At the ML-DFT (r2SCAN) level, K4Y3ScO8 in R-3m, rhombohedral shows a static dielectric constant of 15.6.

At the ML-HSEsol level, KLiBaMgP2 in Pmma, orthorhombic shows a static dielectric constant of 13.5.

At the ML-DFT (r2SCAN) level, HfSn6Pd2W2O18 in R3, rhombohedral shows a static dielectric constant of 28.6.

At the ML-DFT (r2SCAN) level, RbMgH3 in R-3m, rhombohedral shows a static dielectric constant of 7.5.

According to ML-DFT (r2SCAN), BeSnP2 in I-42d, tetragonal has a static dielectric constant of 11.7.

According to ML-DFT (r2SCAN), Sr3EuRhO6 in P21, monoclinic has a static dielectric constant of 15.3.

At the ML-DFT (r2SCAN) level, CuC2 in P21/c, monoclinic shows a static dielectric constant of 10.2.

According to ML-DFT (r2SCAN), LiFeSiSbAsO8 in C2/c has a static dielectric constant of 14.5.